Estimated by a model fitted to DFT

Calculations on the orthorhombic TiB(101)/W(111) [Im-3m] interface with ML-estimated r2SCAN+rVV10 yield a work of separation (WoS) of 4.9 J m⁻².
Calculations on the cubic TaN(100)/rhombohedral RbLaS2(10-14) interface with ML-estimated r2SCAN+rVV10 (remark: this method failed a lab check: work of separation) yield a work of separation (WoS) of 0.9 J m⁻².
With ML-estimated r2SCAN+rVV10, we obtain for Fm-3m Cu(111) on Fddd RuGa2(111) (remark: this method failed a lab check: work of separation) a work of separation (WoS) of 2.8 J m⁻².
Calculations on the cubic C(110)/orthorhombic GdGaO3(110) interface with ML-estimated r2SCAN+rVV10 yield a work of separation (WoS) of 1 J m⁻².
Calculations on Zr(0001) deposited on Ta2C(01−12) with ML-estimated r2SCAN+rVV10 (remark: this method has passed no lab check, and failed one on pairs that react) yield an interfacial cleavage energy of 4 J m⁻².
With ML-estimated r2SCAN+rVV10, we obtain for the tetragonal YSi2(001)/cubic IrP3(100) interface (remark: this method failed a lab check: work of separation) a work of separation (WoS) of 2 J m⁻².
Calculations on the tetragonal TiAl(101)/orthorhombic Sr2GeSe4(010) interface with ML-estimated r2SCAN+rVV10 (remark: this method failed a lab check: work of separation) yield a work of separation (WoS) of 1.3 J m⁻².
Calculations on the cubic Na(100)/cubic Ge(110) interface with ML-estimated r2SCAN+rVV10 (remark: this method failed a lab check: work of separation) yield a work of separation (WoS) of 1.5 J m⁻².